Values estimated by a neural network for materials that may not exist (not simulated directly):

When the (210) surface of Sc2MgTi in P4/mmm is calculated with ML-RPBE, the adsorption energy of H by RPBE is -0.93 eV.